Within ML-r²SCAN, melt-quenched amorphous (WO3)0.81(Al2O3)0.19 (remark: a learned potential made the glass) is found to have a static dielectric constant of 8.0.
LaC2 on CdZnTe2(001) was studied in ML-r²SCAN, where its interface energy equals -0.77 J/m².
Within ML-r²SCAN on a learned potential's paths, N vacancy hopping in Hf7 N5 Y2 (space group Cm) (path: the easiest) is found to have a migration barrier of 3.01 eV.
Within ML-r²SCAN+rVV10, P4/nmm SnO(001) on P21/m TiS3(10-1) (remark: this method failed a lab check) is found to have a work of separation of 0.31 J/m².
Within ML-r²SCAN+rVV10, a Rh(111)/Sn-terminated SrSnO3(010) stack (remark: this method failed a lab check) is found to have a work of separation of 2.11 J/m².
A (001)-oriented surface of Eu1 Fe2 Ge1 Si1 (space group I4mm) was studied in ML-RPBE, where its adsorption energy of H by RPBE equals -0.04 eV.
As1 Ca1 Co1 O5 (space group C2/c) was studied in ML-r²SCAN+U and HSE06, where its static permittivity equals 17.7.
Within ML-r²SCAN, B6 Co10 Ir5 Nd2 Sr4 (space group Fdd2) is found to have an energy of formation of -0.30 eV/atom.
A H interstitial defect (H_i) in In6 O12 W1 (space group R-3) was studied in ML-r²SCAN with HSE06 band edges (remark: further charges may be stable), where its transition level above valence band (+1/0) equals 3.58 eV.
the InAlP (In content 68.75%)/In0.1875Ga0.8125As0.1875Sb0.8125 heterojunction on a (001) InP substrate was studied in ML-HSE06 + spin-orbit coupling (remark: this method failed a lab check), where its hole barrier from the first layer into the second equals -1.24 eV.
Within ML-r²SCAN, Al and Lu on each other's sites in Lu3AlO6 (space group R-3) (charge: 0) is found to have an energy to exchange two nearby atoms of 2.21 eV.
Within ML-HSE06, AgSbTeSe (space group Cm) is found to have an estimated band gap of 0.56 eV.
the K impurity in Pd at T = 400 K was studied in ML-r²SCAN, where its free energy of segregation to grain boundaries equals -1.03 eV.
Within ML-r²SCAN+rVV10, a (100)-oriented surface of Cd3 In9 S1 Se8 (space group Cmmm) is found to have a work function of 4.32 eV.
Within ML-HSE06, H2SiCO (space group R3m) is found to have an electronic permittivity of 2.83.
The In–Ir antisite pair in Ca1 In12 Ir1 Mn2 Pd10 (space group Pmma) (charge: 0) was studied in ML-r²SCAN, where its energy to exchange two nearby atoms equals 1.19 eV.
Within ML-r²SCAN, a (110)-oriented surface of In1 Tb1 Zn4 (space group F-43m) is found to have a work function of 4.10 eV.
Within ML-r²SCAN, Au3 Ca2 Mn1 Sr4 (space group P-4m2) is found to have a bulk modulus of 31.7 GPa.
Within ML-r²SCAN, the interface between Ir3Zr and a-Al2O3, with 4.5 O/nm² at the interface (remark: a learned potential made the glass) is found to have a unrelaxed work of separation of 2.90 J/m².
Within ML-r²SCAN with HSE06 band edges, an iron atom occupying a dysprosium lattice site in A-type Dy2O3 (at the allowed chemical potentials that minimize its formation energy) (remark: further charges may be stable) is found to have a formation energy with Fermi level in mid gap of 1.40 eV.
Within ML-r²SCAN, the interface between Ta3Al and a-Al2O3 (remark: a learned potential made the glass) is found to have a unrelaxed work of separation of 2.21 J/m².
Within ML-r²SCAN and r²SCAN+rVV10, CsP (space group P212121) is found to have an electronic permittivity of 5.87.
Within ML-r²SCAN, Mg5Zn3Cd2Ge5O20 (space group C2) is found to have an estimated band gap of 2.75 eV.
Sc3NbCo8 (space group R3m) was studied in ML-r²SCAN, where its estimated band gap equals 0.00 eV.